Estimated by a model fitted to DFT

Task: estimate the ML-predicted HSE result for Li on B's site next to a vacancy of N in BN (F-43m).
Answer: association energy (energy cost of separating the pair) for neutral defects 7.44 eV